Surrogate-model predictions for real and hypothetical materials:

ML-r²SCAN predicts that GaAs(110) with a CrB overlayer has an interface energy of 2.2 J/m².